Task: estimate the ML-r²SCAN result for monoclinic CaPO₃ (P2₁/c).
Answer: r2SCAN electronic dielectric constant 2.74

Task: estimate the ML-HSE06 result for tetragonal SrBiCoTiO₆ (P4mm).
Answer: ε∞ 5.62